Machine-learning estimates, not calculations

R-3m PdCoO2(01-12) on P-3m1 Ag2F(10-10)
functional: ML-predicted r2SCAN+rVV10
work of separation: 1.41 J/m²

CuPd(110)–ilmenite-type ZnTiO3(10−14) interface
functional: ML-predicted r2SCAN+rVV10
remark: this method failed a lab check: a work of adhesion's change between two substrates
work of separation: 1.18 J/m²

orthorhombic Nb2C(100) on trigonal Se(10-10)
functional: ML-predicted r2SCAN+rVV10
remark: this method failed a lab check: work of separation
work of separation: 3.78 J/m²

B2 SmRh(100) on monoclinic MgV2O6(10-1)
functional: ML-predicted r2SCAN+rVV10
remark: this method failed a lab check: work of separation
work of separation: 2.67 J/m²

orthorhombic TiGe2(111) on rhombohedral Pd20Te7(11-20)
functional: ML-predicted r2SCAN+rVV10
work of separation: 2.45 J/m²

Fd-3m YRh2(111) on P-3m1 CaZn2P2(0001)
functional: ML-predicted r2SCAN+rVV10
remark: this method failed a lab check: work of separation
work of separation: 2.43 J/m²

tetragonal TiAlN2(110) [rock salt (100)] on cubic SrTe(100)
functional: ML-predicted r2SCAN+rVV10
remark: this method failed a lab check: work of separation
work of separation: 0.48 J/m²

hexagonal YGa2(11-20) on rhombohedral MoB2(01-12)
functional: ML-predicted r2SCAN+rVV10
work of separation: 3.24 J/m²